Estimated by a model fitted to DFT

Pm-3m YZn(111) on Pm-3m CsBr(100) / ML-r2SCAN+rVV10 (remark: this method failed a lab check: work of separation) / work per unit area to separate the interface into two free surfaces: 0.54 J/m²